Machine-learning estimates, not calculations

formula & space group & system & method & remark & result \\
\hline
ceria (CeO2) & Fm-3m & Ca at a Ce site paired with a Mn atom occupying a Ce site & ML-estimated HSE06 & shallow levels aren't counted & ε(-2/-3) − E_V 2.09 eV \\
wurtzite GaN & - & single Mn interstitial immediately neighbouring the V_Ga defect & estimated HSE06 & shallow levels aren't counted & +2/+1 level relative to the VBM 0.6 eV \\
α-Al2O3 & - & tin substituting for aluminum next to zinc at an aluminum site & ML-predicted HSE06 & shallow levels aren't counted & ε(0/-2) referenced to the valence band edge 6.29 eV \\
α-quartz GeO2 & - & first-neighbour pair formed by C on the Ge sublattice and substitutional Zr on the Ge site & ML-estimated HSE06 & shallow levels aren't counted & location of ε(+1/0) above the valence band edge 0.96 eV \\
HfZrO4 & Pc & complex of a Li atom occupying a Hf site and a N atom occupying an O site, an ordered alloy & surrogate HSE06 & shallow levels aren't counted & -2/-4 thermodynamic level (from VBM) 2.84 eV \\
InGaZnO4 & P2/m & nearest-neighbor pair of a F interstitial and Nb on the Ga site, an ordered alloy & ML-estimated HSE06 & shallow levels aren't counted & transition level above valence band (+2/+1) 0.24 eV \\
monoclinic ZrO2 & P21/c & Cr interstitial beside a W_Zr substitution & surrogate HSE06 & shallow levels aren't counted & E(+2/+1) − E_VBM 3.23 eV \\
zircon-type ZrSiO4 & - & Mg on Si's site next to Re on Si's site & ML-HSE06 & shallow levels aren't counted & (-1/-2) level measured from the valence band maximum 4.91 eV \\
4H-SiC & - & Be_i-Cl_i complex & ML-estimated HSE06 & shallow levels aren't counted & ε(+3/+1) − E_V 1.11 eV \\
polar orthorhombic HfO2 & - & single Mg atom replacing Hf as a nearest neighbour of the Lu_Hf substitutional defect & ML-HSE06 & shallow levels aren't counted & transition level above valence band (0/-1) 1.01 eV \\
beta-Si3N4 & P63/m & nearest-neighbor pair of substitutional Ti on the Si sublattice and a Be atom occupying a Si site & estimated HSE06 & shallow levels aren't counted & thermodynamic charge transition level (0/-1) from the valence band 0.78 eV \\
wurtzite ZnO & - & nearest-neighbor pair of a Co atom at an interstitial site and Sn at a Zn site & ML-predicted HSE06 & shallow levels aren't counted & thermodynamic charge transition level (+4/+3) from the valence band 0.55 eV \\
rhombohedral LaAlO3 & R-3c & La_O-V_O complex & ML-HSE06 & shallow levels aren't counted & +2/+1 charge-state transition energy above the VBM 3.59 eV \\
sphalerite ZnTe & - & Ga on the Zn sublattice next to substitutional Cl on the Te site & estimated HSE06 & shallow levels aren't counted & +2/0 level, VBM-referenced 1.27 eV \\
wurtzite BeO & - & La_Be-K_i complex & ML-predicted HSE06 & shallow levels aren't counted & E(+2/0) − E_VBM 7.03 eV \\
alpha-quartz SiO2 & - & Fe_i-Na_i pair & ML-estimated HSE06 & shallow levels aren't counted & +3/+2 ionization level above the VBM 0.73 eV \\
C-type Y2O3 & - & substitutional Ge on the Y sublattice next to Li substituting for Y & ML-HSE06 & shallow levels aren't counted & ε(0/-1) above the valence band maximum 1.29 eV \\
diamond-cubic Ge & Fd-3m & interstitial Na atom as a nearest neighbour of S occupying one Ge site & ML-HSE06 & shallow levels aren't counted & position of the +1/-1 level above the VBM 0.72 eV \\
diamond cubic Si & Fd-3m & interstitial Be next to interstitial Co & ML-HSE06 & shallow levels aren't counted & +1/0 level, VBM-referenced 1.1 eV \\
hexagonal BN & - & W_B-Cr_i pair & ML-HSE06 & shallow levels aren't counted & +3/+2 thermodynamic level (from VBM) 0.81 eV \\
C & Fd-3m & Ag on C's site next to B on C's site & estimated HSE06 & shallow levels aren't counted & +1/0 level, VBM-referenced 0.86 eV \\
rock-salt MgO & - & Ga atom occupying a Mg site beside Ba replacing a Mg atom & surrogate HSE06 & shallow levels aren't counted & ε(+1/-1) − E_V 5.65 eV \\
rutile (TiO2) & - & single Fe atom replacing Ti as a nearest neighbour of the Mg_Ti substitutional defect & ML-HSE06 & shallow levels aren't counted & E(-3/-4) − E_VBM 3.25 eV \\
2H-WSe2 & P63/mmc & Al_W-V_Se pair & surrogate HSE06 & shallow levels aren't counted & 0/-2 charge-state transition energy above the VBM 0.57 eV \\
wurtzite AlN & - & complex of Si in place of one N atom and a vacant Al site & surrogate HSE06 & shallow levels aren't counted & +1/0 level, VBM-referenced 2.58 eV \\
tetragonal rutile SnO2 & - & Ga on the Sn sublattice and the S-on-O substitution side by side & ML-predicted HSE06 & shallow levels aren't counted & (+5/+3) level measured from the valence band maximum 0.96 eV \\
hexagonal La2O3 & P-3m1 & F on the O site next to a Ga_O substitution & ML-predicted HSE06 & shallow levels aren't counted & transition level above valence band (+6/+4) 1.98 eV \\
hafnon, HfSiO4 & - & nearest-neighbour configuration of Nb occupying one Si site and the Fe interstitial & surrogate HSE06 & shallow levels aren't counted & transition level for +3/+2 relative to the VBM 2.22 eV \\
β-Ga2O3 & - & Cl_i interstitial beside Zr on the Ga site & surrogate HSE06 & shallow levels aren't counted & transition level above valence band (+2/+1) 2.29 eV \\
bulk 2H-MoS2 & - & Al atom occupying a Mo site next to Ge replacing a Mo atom & estimated HSE06 & shallow levels aren't counted & location of ε(-1/-2) above the valence band edge 0.43 eV \\
cubic BAs & F-43m & Zn in place of one B atom paired with Zn in place of one B atom & ML-HSE06 & shallow levels aren't counted & location of ε(0/-2) above the valence band edge 0.67 eV \\
fluorite CaF2 & - & C_F-N_F complex & surrogate HSE06 & shallow levels aren't counted & transition level above valence band (0/-1) 5.85 eV \\